Approximate values from a learned model for possibly hypothetical materials.

[ML-r2SCAN meta-GGA] Ir3O5 (space group Pmmm): density = 12 g cm⁻³
[ML-r2SCAN meta-GGA] MgFeRu4Ga2 (space group P4/mmm): density = 10 g cm⁻³
[ML-HSE06 hybrid DFT] CrGdO3 (space group R-3c): density = 7.7 g cm⁻³
[ML-optB86b-vdW] SiHCl3 (space group R3m): density = 1.8 g cm⁻³
[ML-r2SCAN meta-GGA] Mn4CdNi3GeSe12 (space group P-6m2): density = 5.9 g cm⁻³
[ML-r2SCAN+rVV10] NaTlThCl6 (space group P-31c): density = 3.8 g cm⁻³
[ML-r2SCAN+rVV10] Sr4Sn3O10 (space group I4/mmm): density = 6.1 g cm⁻³
[ML-r2SCAN meta-GGA] Al4Ni8Cu (space group C2/m): density = 7.2 g cm⁻³
[ML-r2SCAN+rVV10] CsRbPbBr4 (space group P21/m): density = 4.5 g cm⁻³
[ML-r2SCAN meta-GGA] La7Ru2Si3 (space group Cmmm): density = 6.4 g cm⁻³
[ML-r2SCAN meta-GGA] CuNiS2 (space group R3m): density = 5.0 g cm⁻³
[ML-r2SCAN meta-GGA] Ca9Y3Pd8Pt28 (space group P4/mmm): density = 14 g cm⁻³
[ML-r2SCAN+U] K6MgCd2Fe3Br18 (space group P-1): density = 3.8 g cm⁻³
[ML-LAK] MgCd2P2 (space group P-3m1): density = 5.0 g cm⁻³
[ML-r2SCAN+rVV10] Hf6Sc14Ni4Te13O3 (space group P-3m1): density = 7.1 g cm⁻³
[ML-r2SCAN meta-GGA] DyNiSi2 (space group Immm): density = 7.2 g cm⁻³
[ML-r2SCAN meta-GGA] Mn3Pd3Ni2 (space group Pmmm): density = 9 g cm⁻³
[ML-r2SCAN+rVV10] Ra2SnGeP4 (space group I-4): density = 5.5 g cm⁻³
[ML-r2SCAN meta-GGA] Ba3Sr7Sc2 (space group Cmmm): density = 2.9 g cm⁻³
[ML-r2SCAN meta-GGA] Sn21Au2Se (space group Cmc21): density = 6.4 g cm⁻³
[ML-HSE06 hybrid DFT] Al2SbP (space group I-42d): density = 3.5 g cm⁻³
[ML-DFT (PBEsol)] ScGaAl (space group P63/mmc): density = 4.5 g cm⁻³
[ML-r2SCAN meta-GGA] Ca3Zr9Sb6O4 (space group C2): density = 6.2 g cm⁻³
[ML-r2SCAN meta-GGA] HgMg3Te4 (space group I-42m): density = 4.8 g cm⁻³
[ML-r2SCAN meta-GGA] Ga2O (space group I4/mmm): density = 5.6 g cm⁻³
[ML-r2SCAN0] Sc8S7OF8 (space group R3): density = 3.3 g cm⁻³
[ML-r2SCAN+U] NiMgV(PO4)2 (space group P-1): density = 3.8 g cm⁻³
[ML-r2SCAN+rVV10] C24H20BCl4Po (space group I-4): density = 2.1 g cm⁻³
[ML-r2SCAN meta-GGA] K2NaNb3F12 (space group P-1): density = 3.5 g cm⁻³
[ML-r2SCAN+rVV10] Pb3Ge (space group P-4m2): density = 8.3 g cm⁻³
[ML-r2SCAN meta-GGA] Th3MgBe2N6 (space group P1): density = 8.7 g cm⁻³
[ML-r2SCAN+U] RaCu6O4 (space group Pnna): density = 6.3 g cm⁻³